Surrogate-model predictions

ML-r²SCAN+rVV10 gives orthorhombic Y3Ge5 (001) on top of trigonal MgAl2C2 (0001) (remark: this method failed a lab check: work of separation) a work of separation of 1.36 J/m². ML-r²SCAN+rVV10 gives orthorhombic InOF (100) on top of tetragonal MgGeP2 (110) a work of separation of 2.18 J/m². ML-r²SCAN+rVV10 predicts that monoclinic NbAs2 (001) on top of tetragonal AlInAs2 (100) [zincblende (110)] (remark: this method failed a lab check: work of separation) has a work of separation of 1.52 J/m². ML-r²SCAN+rVV10 gives Cmcm CrB(021) on R-3m KErTe2(11-20) (remark: this method failed a lab check: work of separation) a work of separation of 1.68 J/m². ML-r²SCAN+rVV10 gives tetragonal ZrH2 (101) on top of hexagonal YSi2 (10-11) a work of separation of 1.69 J/m². ML-r²SCAN+rVV10 predicts that cubic Bi2Ru2O7 (110) on top of orthorhombic Fe3Al2Si4 (010) has a work of separation of 3.93 J/m². ML-r²SCAN+rVV10 gives Pm-3m YPt3(100) on Fd-3m SrPd2(111) a work of separation of 2.75 J/m². ML-r²SCAN+rVV10 gives Fm-3m K2Pt(111) on P21/c La2Si2O7(001) a work of separation of 1.12 J/m². ML-r²SCAN+rVV10 predicts that monoclinic BaO2H2 (001) on top of tetragonal TeO2 (110) has a work of separation of 1.03 J/m². ML-r²SCAN+rVV10 gives cubic YRh2 (110) on top of orthorhombic YSi (001) a work of separation of 3.07 J/m². ML-r²SCAN+rVV10 gives hexagonal ZrTe (10-11) on top of trigonal PbSb2O6 (10-11) (remark: this method failed a lab check: work of separation) a work of separation of 3.43 J/m². ML-r²SCAN+rVV10 gives cubic MgAg (110) on top of orthorhombic SrRuO3 (100) a work of separation of 2.3 J/m². ML-r²SCAN+rVV10 gives hexagonal AuSn (10-11) on top of trigonal BiPO4 (10-10) (remark: this method failed a lab check: work of separation) a work of separation of 0.64 J/m². ML-r²SCAN+rVV10 predicts that trigonal NiTe2 (0001) on top of cubic YNiBi (100) (remark: this method failed a lab check: work of separation) has a work of separation of 1.26 J/m². ML-r²SCAN+rVV10 gives cubic PtSn2 (111) on top of cubic HoS (100) a work of separation of 1.22 J/m². ML-r²SCAN+rVV10 predicts that I-42d AgAlS2(101) on Fd-3m Ge(100) has a work of separation of 0.89 J/m². ML-r²SCAN+rVV10 gives R-3m PtCoO2(0001) on R-3m YOF(01-12) (remark: this method failed a lab check: work of separation) a work of separation of 1.95 J/m². ML-r²SCAN+rVV10 gives cubic Pt (100) on top of monoclinic CuAl (001) a work of separation of 5.7 J/m². ML-r²SCAN+rVV10 predicts that the CuZn (110)–diamond-type C (110) interface (remark: this method failed its lab check) has a work of separation of 2.97 J/m². ML-r²SCAN+rVV10 predicts that hexagonal NbSi2 (10-10) on top of orthorhombic LaRh (010) has a work of separation of 2.83 J/m². ML-r²SCAN+rVV10 gives rhombohedral CsICl2 (01-12) on top of hexagonal AlN (0001)A a work of separation of 0.42 J/m². ML-r²SCAN+rVV10 gives cubic Co (110) on top of hexagonal MnTe (0001) (remark: this method failed a lab check: work of separation) a work of separation of 1.78 J/m². ML-r²SCAN+rVV10 gives tetragonal Ca4As2O (101) on top of rhombohedral Al4C3 (0001) a work of separation of 0.82 J/m². ML-r²SCAN+rVV10 gives cubic ScB12 (110) on top of cubic ZrW2 (110) a work of separation of 6.55 J/m².